Task: estimate the ML-HSE06 + SOC result for the junction between AlAs1−xSbx (x = 0.875) and In0.0625Ga0.9375As0.4375Sb0.5625, (001) orientation, at the in-plane lattice constant of GaSb (remark: this method failed a lab check).
Answer: electron barrier from the first layer into the second -0.8 eV

Task: estimate the ML-r²SCAN result for potassium scandium sulfide (K4Sc15S21) (Cm, No. 8).
Answer: bulk modulus 57 GPa

Task: estimate the ML-r2SCAN+rVV10 with HSE06 band edges result for orthorhombic SrZrO3(001) deposited on LiBr(100).
Answer: valence offset (film less substrate) -0.5 eV

Q: What does ML-r2SCAN+rVV10 give for Hg2Cd2ZnSe5 (I-4m2)?
A: The bulk modulus is 56 GPa.

Task: estimate the ML-r²SCAN result for intermetallic Nb6WBi (Pm-3, No. 200).
Answer: phonon-limited resistivity at 300 K 60 μΩ cm

Q: What does ML-r2SCAN+rVV10 give for sodium barium tantalum selenide (Na3Ba2TaSe6) (C2/m, No. 12)?
A: The predicted band gap is 1.3 eV.

Task: estimate the ML-r2SCAN+rVV10 result for Bi2Te3(0001) deposited on Bi2Te2Se(0001) (remark: this method failed a lab check).
Answer: work of separation 0.3 J/m²

Q: What does ML-r²SCAN give for dysprosium copper oxide (Dy2CuO4) (I4/mmm, No. 139)?
A: The bulk modulus is 165 GPa.

Task: estimate the ML-r2SCAN+rVV10 result for rubidium niobium sulfide (RbNbS3) (C2/m, No. 12).
Answer: mean electron effective mass 1.3 m_e

Q: What does ML-r²SCAN give for TlBiPO4 (001) (Pnma, No. 62) (from the bulk band edges)?
A: The ionization energy is 5.5 eV.

Q: What does ML-HSE give for the Zn_Sc defect in scandia (Ia-3, No. 206) (remark: further charges may be stable)?
A: The transition level above valence band (0/-1) is 0.8 eV.

Task: estimate the ML model of a dielectric-dependent hybrid + SOC result for the junction between BiAlO3 and KTaO3, (001) orientation, at the in-plane lattice constant of Ba0.5Pb0.5TiO3 (remark: this method failed a lab check).
Answer: electron barrier from the first layer into the second 0.4 eV

Task: estimate the ML-r²SCAN result for Sr2Ga2GeO7 (Cmm2, No. 35).
Answer: formation energy -2.5 eV/atom

Q: What does ML-GW (G0W0@HSE06) give for Cs2KScAs2 (Ibam)?
A: The predicted band gap is 2.3 eV.

Q: What does ML-r2SCAN+rVV10 with HSE06 band edges give for KCl(100) deposited on Ca3BN3(100)?
A: The valence offset (film less substrate) is -5.1 eV.

Q: What does an ML model of a dielectric-dependent hybrid + SOC give for NaSbO3/BaSn0.25Ge0.75O3 on SrTiO3(001) (remark: this method failed a lab check)?
A: The electron barrier from the first layer into the second is -0.8 eV.